However they are worded, all statements below give machine-learned estimates of the named method's results, not calculations or measurements. Some random noise has been added.

In ML-r2SCAN+rVV10, the interfacial work of separation (both surfaces relaxed, impurity retained by the one that binds it more strongly) associated with Bi(0001) on W-ended WC(0001) (tungsten carbide structure) with S at 2.6 atoms per nm² between them (remark: this method has passed no lab check, and failed one on pairs that react) is about 1.2 J/m2.
With the ML-r2SCAN functional, the energy of segregation (dopant at the optimal interface site minus dopant in the semiconductor) for the Cr interstitial where Yb meets Si(111) (remark: an idealized interface) works out to -1.0 eV.
According to ML-r2SCAN+rVV10, the film-substrate work of separation (including relaxation, with the impurity remaining on the surface where it is more stable) for the interface between Bi(0001) and Sc-ended aluminium diboride-type ScB2(0001) containing S at 4.5 atoms per nm² (remark: this method has passed no lab check, and failed one on pairs that react) equals about 0.4 J/m².
Turning to one S atom in an interstitial position at the boundary between Ge(001) and a film of amorphous Lu0.8Nb0.2O1.7 (remark: an idealized interface; a learned potential made the glass), the ML-r2SCAN interface segregation energy amounts to about -2.2 eV.
[ML-r2SCAN] The impurity-modified work of separation for the TiN(001)/NiGe(210) (MnP structure) junction incorporating 1.0e15 B atoms per square centimetre (remark: not checked against measurements) is 1.0 J/m2.
Within the ML-r2SCAN+rVV10 approximation, the relaxed separation energy per unit area for the Cr(110)/MgO(110) (rock salt structure) interface after the addition of an amount of B equivalent to 0.83 ML (remark: this method failed a lab check: a work of adhesion's change between two substrates) takes the value 2.3 J/m².
Going by ML-r2SCAN, the relaxed film-substrate work of separation for the Ru(0001)/β-silicon nitride-type Si3N4(10-10) boundary decorated with N impurities at 1.2e15 cm⁻² (remark: not checked against measurements) should be 1.6 J/m².
